# Values estimated by a neural network

## HfZn2/InAlAs2 (001) Schottky contact
ML-r2SCAN results
interfacial energy σ: 0.3 J m⁻²

## Re/6H-SiC (000-1) Schottky contact
ML-r2SCAN results
interfacial energy σ: 1.9 J m⁻²

## Pd5B2/GaN (000-1) Schottky contact
ML-r2SCAN results
interfacial energy σ: 1.4 J m⁻²

## Rh3Te2/AlN (10-10) Schottky contact
ML-r2SCAN results
interfacial energy σ: 2.2 J m⁻²

## Pt/O-terminated diamond (110) Schottky contact
ML-r2SCAN results
interfacial energy σ: 2.8 J m⁻²

## ScPd/AlGaSb2 (001) Schottky contact
ML-r2SCAN results
interfacial energy σ: 0.2 J m⁻²

## ScAg on BeTe(110)
ML-r2SCAN results
interfacial energy σ: -0.6 J m⁻²

## PdZn/Ge (110) Schottky contact
ML-r2SCAN results
interfacial energy σ: 0.8 J m⁻²

## Zn on CdZnTe2(110)
ML-r2SCAN results
interfacial energy σ: 0.6 J m⁻²

## Rh2Sn/InP (110) Schottky contact
ML-r2SCAN results
interfacial energy σ: 0.2 J m⁻²

## VAu2/GaN (0001) Schottky contact
ML-r2SCAN results
interfacial energy σ: 1.2 J m⁻²

## Nb5Si3/GaP (001) Schottky contact
ML-r2SCAN results
interfacial energy σ: 1.0 J m⁻²

## HfGe2/Ga2AsP (001) Schottky contact
ML-r2SCAN results
interfacial energy σ: 0.2 J m⁻²

## TaIr/Ga2AsP (110) Schottky contact
ML-r2SCAN results
interfacial energy σ: 1.1 J m⁻²

## RhTe on 4H-SiC(000-1)
ML-r2SCAN results
interfacial energy σ: 0.8 J m⁻²

## ErGa2/Si (111) Schottky contact, with interfacial Ca
ML-r2SCAN results
interfacial energy σ: 0.3 J m⁻²

## Ti2Ga/c-BN (001) Schottky contact
ML-r2SCAN results
interfacial energy σ: 2.6 J m⁻²

## TiIr3/CdZnTe2 (001) Schottky contact
ML-r2SCAN results
interfacial energy σ: 1.1 J m⁻²

## PdTe2/O-terminated diamond (110) Schottky contact
ML-r2SCAN results
interfacial energy σ: 2.0 J m⁻²

## Cu2As/AlGaSb2 (001) Schottky contact
ML-r2SCAN results
interfacial energy σ: 0.3 J m⁻²

## ZrTe3/GaSb (001) Schottky contact
ML-r2SCAN results
interfacial energy σ: 0.4 J m⁻²

## La2Sb/AlN (000-1) Schottky contact
ML-r2SCAN results
interfacial energy σ: 1.4 J m⁻²

## Y2C on GaAs(110)
ML-r2SCAN results
interfacial energy σ: -1.6 J m⁻²

## V2AlC/ZnTe (110) Schottky contact
ML-r2SCAN results
interfacial energy σ: 1.0 J m⁻²